Estimates, from a fitted model

# ML-estimated band gap [electron-volts]; ML-estimated modulus of elasticity [GPa]; ML-estimated melting point [kelvin]
SnTe2Se5.85S0.15 | 1.17 33.1 672
Co7B3O9F5 | 3.65 117 1354
Li4.72Al0.28TeO6 | 4.75 135 1377
FeC$_{0.98}$Ru$_{0.02}$O$_{3}$ | 3.26 117 1222
Cs3B2I9 | 3.12 10.7 588
Zn2ErTaO6 | 4.14 190 1896
ZrBr$_{2.945}$Cl$_{0.155}$ | 0.95 23.6 813
RbSmTe$_{2}$ | 2.21 42.2 1540
C$_{7}$H$_{5}$Cl$_{0.25}$Br$_{0.75}$O$_{2}$ | 2.74 15.6 500
Rb$_{2}$KTbCl$_{6}$ | 6.41 21.8 1067
Ba$_{2}$As$_{0.6}$Bi$_{1.4}$Se$_{5}$ | 0.98 51 1240
BiRhS | 0.48 158 1428
La$_{2}$ZnRuO$_{6}$ | 0.88 129 1815
NaCo2O2 | 1.56 100 1350
Sr$_{2}$V$_{4}$(TeO$_{6}$)$_{3}$ | 2.53 75 1170
Sr$_{2}$Sb$_{2}$S$_{2.88}$Cl$_{0.12}$O$_{2}$ | 2.37 49.4 1144
Sr$_{2}$MnFeC$_{4}$O$_{12}$ | 3.32 83 1210
NaRb$_{2}$PrP$_{2}$O$_{8}$ | 6.80 75 1432
Nb0.0017V0.1683GeSe2 | 1.49 35.2 946
Rb1.2Cs0.8NaBiF6 | 4.65 42.4 959
In2ZrTe3 | 0.14 40.7 1118
RbSrBr3 | 6.26 20.9 966
LiCuSnSe$_{3}$ | 1.12 44.2 936
Er2Hf1.4Ge0.6O7 | 5.28 230 2197
cubic Mn$_{1.9}$Zn$_{0.1}$Os$_{2}$O$_{7}$ (Fd$\bar{3}$m, no. 227) | 0.64 175 1591
LaSc$_{0.75}$Dy$_{0.25}$O$_{3}$ | 5.65 207 2462
Tb$_{4}$GaBiSe$_{9}$ | 1.39 71 1482
YInS$_{3}$ | 2.13 62 1389
BaTm$_{2}$S$_{4}$ | 2.87 87 1990
Sr$_{3}$Mg$_{6}$InSb$_{7}$ | 0.95 61 1320
orthorhombic KZrAsO$_{5}$ (Pna2$_{1}$, no. 33) | 4.70 100 1587
Be$_{3}$CrN$_{3}$ | 1.88 394 2154